Estimates, from a fitted model

# ML-estimated melting point [K]; ML-estimated atomic volume Ω [Å³]
Bi₄Cd₄SeTe₉ is 929 32
CuGaBr4 is 563 29
CeGa is 1457 26
Cl₅P is 252 28
Eu2Pt3Pb2Au9 is 1190 19.7
Ho₂₆Sm₈Sn₉ is 1694 30
Al₂C₄Ca₃ is 1629 15.9
CFe₈O₁₄ is 1505 10.3
Rh₃Si₅ is 1617 14.0
CaCd2 is 972 26
Bi4Te3Pb is 806 34
Gd₂.₁P₀.₉S₂ is 2015 24
Br₃CaRb is 970 35
Cu₀.₁Ag₀.₉I is 715 33
PdZn₃ (#185) is 1107 14.5
Ho2O2(CN2) is 2080 13.8